Estimated by a model fitted to DFT

fcc Al(111) deposited on orthorhombic Ag2BaSnSe4(010) by ML-r2SCAN+rVV10 (remark: this method failed a lab check: work of separation) → work of separation 0.81 J/m²
rhombohedral AgScO2(01-12) deposited on rhombohedral MgCN2(01-12) by ML-r2SCAN+rVV10 → work of separation 0.95 J/m²
AgMg(110)–BaSO4(100) (baryte structure) interface by ML-r2SCAN+rVV10 (remark: this method failed a lab check: a work of adhesion's change between two substrates) → work of separation 0.63 J/m²
Pca21 HfO2(100) on Pnna GeAsSe(001) by ML-r2SCAN+rVV10 → work of separation 0.49 J/m²